Estimates for ideal, clean interfaces

When Pt(111) on C(111) (diamond structure) is calculated with ML-r2SCAN+rVV10 (remark: this method failed its lab check), the interface separation energy is 2.05 J/m^2.
We ran ML-r2SCAN+rVV10 on P63/mmc TaS2(0001) on Fm-3m Ir(111) and found that its work of separation per unit area is 1.75 J/m^2.
We ran ML-r2SCAN+rVV10 on MgI₂ (01-11) covered by ZrN (100) (remark: this method failed a lab check: work of separation) and found that its work of separation per unit area is 0.59 J/m^2.
When Im-3m Fe(110) on Pnma Sb2Se3(101) is calculated with ML-r2SCAN+rVV10 (remark: this method failed a lab check: work of separation), the work of separation per unit area is 2.34 J/m^2.